Machine-learning estimates, not calculations

F4̄3m BeTe (110) with an I4̄2d CuAlSe₂ (110) overlayer / ML-r2SCAN+rVV10 / work of separation: 1.17 J m⁻²
Cmcm HfGe₂ (010) with a P6/mmm NbB₂ (0001) overlayer / ML-r2SCAN+rVV10 / work of separation: 4.52 J m⁻²
P42/mnm MgF2(110) on Fm-3m ZrO2(111) / ML-r2SCAN+rVV10 / work of separation: 0.85 J m⁻²
NiAl (110) in contact with Ta₂O₅ (111) / ML-r2SCAN+rVV10 (remark: this method failed a lab check: a work of adhesion's change between two substrates) / work of separation: 1.03 J m⁻²
I4̄2d AgInS₂ (101) with a Pm3̄m FeNi₃ (100) overlayer / ML-r2SCAN+rVV10 (remark: this method failed a lab check: work of separation) / work of separation: 2.53 J m⁻²
R3̄ CrCl₃ (0001) with a Fd3̄m YPt₂ (111) overlayer / ML-r2SCAN+rVV10 (remark: this method failed a lab check: work of separation) / work of separation: 0.72 J m⁻²
P6/mmm ZrB2(11-20) on Pm-3m HoHg(100) / ML-r2SCAN+rVV10 / work of separation: 3.41 J m⁻²
P3̄m1 PtTe₂ (0001) with a Fd3̄m YIr₂ (111) overlayer / ML-r2SCAN+rVV10 / work of separation: 2.14 J m⁻²
Fm3̄m Li₂Te (110) with a F4̄3m GaN (100) overlayer / ML-r2SCAN+rVV10 / work of separation: 1.73 J m⁻²
I4/mcm Ta₂Si (112) with a P6₃/mcm Y₅Ge₃ (0001) overlayer / ML-r2SCAN+rVV10 / work of separation: 2.88 J m⁻²
P6₃/mmc TaS₂ (0001) with a Pm3̄m TaIr₃ (100) overlayer / ML-r2SCAN+rVV10 / work of separation: 2.84 J m⁻²
R3m NiS(11-20) on Fm-3m YB12(110) / ML-r2SCAN+rVV10 / work of separation: 2.43 J m⁻²